# Learned estimates of DFT results for materials that may not exist (not calculations)

Q: What does ML-r2SCAN+U and HSE06 give for Cd2Co3Mo2W2O14 [P63mc]?
A: The maximum e31,f is 0.23 C m⁻².

Q: What does ML-DD-r2SCANH with spin-orbit coupling give for Mo2Tl3NaO8 [P-3m1, #164]?
A: The DD-r²SCANH Eg(min. direct) − Eg(fundamental) is 0.19 eV.